Machine-learning estimates, not calculations

At the estimated HSE06 level, Pd_{i} migration in monoclinic HfO2 (No. 14) (q=+4) shows a migration barrier of 3.59 eV.